Rough figures, taken from calculations and perturbed at random

baddeleyite-type hafnium oxide, N–Cu complex (N_O–Cuᵢ) by approximate DFT-HSE06 (remark: the host may rearrange around N_O–Cu_i(-2)) → transition level ε(0/2-) measured from the VBM 5.03 eV
GaN (gallium nitride), Li–Zn complex (Li_Ga–Zn_Ga) by approximate DFT-HSE06 → transition level ε(-/2-) measured from the VBM 1.14 eV
HfSiO₄ (hafnium silicate) (I4₁/amd), La–Ti complex (La_Hf–Ti_Hf) by approximate DFT-HSE06 → transition level ε(2-/3-) measured from the VBM 6.25 eV
m-zirconia, Hf–vacancy complex (Hf_Zr–V_Zr) by approximate DFT-HSE06 (remark: the host may rearrange around Hf_Zr–v_Zr(-1); Hf_Zr–v_Zr can rearrange into a lower defect) → transition level ε(-/4-) measured from the VBM 1.73 eV
sapphire (alumina), Sn at the Al position by approximate DFT-HSE06 → transition level ε(+/-) measured from the VBM 5.6 eV
AlN (aluminum nitride), C–Ga complex (C_N–Ga_Al) by approximate DFT-HSE06 → transition level ε(+/0) measured from the VBM 1.02 eV
zinc-blende SiGe (F4̄3m), C–P complex (C_Si–P_Ge), ordered mixed crystal by approximate DFT-HSE06 (remark: C_Si–P_Ge(0) can rearrange into a lower defect; C_Si–P_Ge(-1) can rearrange into a lower defect) → transition level ε(0/-) measured from the VBM 1.3 eV
sinoite (disilicon dinitride oxide), vacancy–vacancy complex (V_N–V_Si) by approximate DFT-HSE06 (remark: v_N–v_Si(-2) can rearrange into a lower defect; v_N–v_Si(-3) can rearrange into a lower defect; v_N–v_Si(-3) may not be converged; v_N–v_Si can rearrange into a lower defect) → transition level ε(2-/3-) measured from the VBM 3.99 eV
alpha-quartz silica (P3₂21), H–O complex (Hᵢ–Oᵢ) by approximate DFT-HSE06 (remark: H_i–O_i(-3) may not be converged; at or just beyond a band edge in HSE06) → transition level ε(-/3-) measured from the VBM 8.06 eV
4H-silicon carbide (P6₃mc), N–P complex (N_C–P_C) by approximate DFT-HSE06 → transition level ε(2+/+) measured from the VBM 2.78 eV
GaAs (gallium arsenide), Ga–Sn complex (Ga_As–Sn_Ga) by approximate DFT-HSE06 (remark: Ga_As–Sn_Ga(0) can rearrange into a lower defect; Ga_As–Sn_Ga(-1) can rearrange into a lower defect) → transition level ε(0/-) measured from the VBM 0.46 eV
c-boron nitride, Si–vacancy complex (Si_B–V_N) by approximate DFT-HSE06 → transition level ε(-/2-) measured from the VBM 4.39 eV
A-type lanthanum oxide, Ge–N complex (Ge_La–N_O) by approximate DFT-HSE06 → transition level ε(2+/0) measured from the VBM 1.88 eV
C (Fd-3m), S on C's site next to a vacancy of C by approximate DFT-HSE06 → transition level ε(0/-) measured from the VBM 2.9 eV
diamond cubic Si (Fd-3m), Al on Si's site next to Al on Si's site by approximate DFT-HSE06 → transition level ε(-/2-) measured from the VBM 1.45 eV
cubic Sc2O3 (Ia-3), Al on Sc's site next to a vacancy of O by approximate DFT-HSE06 → transition level ε(+/0) measured from the VBM 4.18 eV